Estimates for ideal, clean interfaces

| crystal | method | remark | work of separation [J/m²] |
|---|---|---|---|
| P21/c ZnAs2(100) on F-43m ZnSe(100) | ML-predicted r2SCAN+rVV10 | - | 0.64 |
| orthorhombic Hf3AlN(001)/monoclinic AlNbO4(001) junction | ML-predicted r2SCAN+rVV10 | this method failed a lab check: work of separation | 1.75 |
| cubic LuMg(110)/hexagonal TaB2(10-12) junction | ML-predicted r2SCAN+rVV10 | - | 3.88 |
| bcc Mo(111)/tetragonal Ir3Si(001) junction | ML-predicted r2SCAN+rVV10 | - | 5.24 |
| L12 ScRh3(110)/hexagonal Cr2AlC(0001) junction | ML-predicted r2SCAN+rVV10 | - | 5.1 |
| Fm-3m TiN(100) on Fm-3m LaP(100) | ML-predicted r2SCAN+rVV10 | this method failed a lab check: work of separation | 0.98 |
| hexagonal Pd2Ge(11-21)/CsCl-type YbPd(111) junction | ML-predicted r2SCAN+rVV10 | - | 2.71 |
| tetragonal Nb5Si3(100)/orthorhombic BaPd(010) junction | ML-predicted r2SCAN+rVV10 | - | 1.72 |
| cubic RuAl(110)/rhombohedral GaF3(01-12) junction | ML-predicted r2SCAN+rVV10 | this method failed a lab check: work of separation | 0.72 |
| cubic ZrO2(110)/cubic RbCl(100) junction | ML-predicted r2SCAN+rVV10 | - | 0.42 |
| AlB2-type ThNi2(10-11)/α-V3S(101) junction | ML-predicted r2SCAN+rVV10 | - | 3.21 |
| tetragonal AlInAs2(112) [zincblende (110)]/tetragonal CdSnAs2(110) junction | ML-predicted r2SCAN+rVV10 | - | 1.45 |
| tetragonal TiGa3(101)/orthorhombic CuSbS2(001) junction | ML-predicted r2SCAN+rVV10 | this method failed a lab check: work of separation | 1.44 |
| tetragonal Ta5Ge3(110)/cubic Ta3Al2C(110) junction | ML-predicted r2SCAN+rVV10 | - | 4.64 |
| tetragonal Bi2O2Se(101)/orthorhombic LiC(101) junction | ML-predicted r2SCAN+rVV10 | - | 0.53 |
| Nb(110) on Pd2Si(11−21) (Fe2P structure) | ML-predicted r2SCAN+rVV10 | this method has passed no lab check, and failed one on pairs that react | 3.75 |
| spinel Co3O4(110)/half-Heusler LiZnP(110) junction | ML-predicted r2SCAN+rVV10 | - | 1.76 |
| tetragonal InBi(001)/rhombohedral NaHF2(01-12) junction | ML-predicted r2SCAN+rVV10 | this method failed a lab check: work of separation | 0.21 |
| orthorhombic Pd3S(001)/orthorhombic Cu2GeTe3(010) junction | ML-predicted r2SCAN+rVV10 | - | 1.5 |
| tetragonal Ti5Se4(110)/rhombohedral RbPrSe2(10-11) junction | ML-predicted r2SCAN+rVV10 | this method failed a lab check: work of separation | 0.43 |
| tetragonal SrGa4(103)/trigonal BaMg2P2(10-11) junction | ML-predicted r2SCAN+rVV10 | this method failed a lab check: work of separation | 1.06 |
| monoclinic MoO2(100)/orthorhombic SrCaGe(001) junction | ML-predicted r2SCAN+rVV10 | this method failed a lab check: work of separation | 1.23 |
| β-Ta2N(0001)/monoclinic NbAs2(001) junction | ML-predicted r2SCAN+rVV10 | - | 4.38 |
| Ba(110) bonded to Zr-terminated orthorhombic perovskite-type SrZrO3(101) | ML-predicted r2SCAN+rVV10 | this method failed a lab check: a work of adhesion's change between two substrates | 1.3 |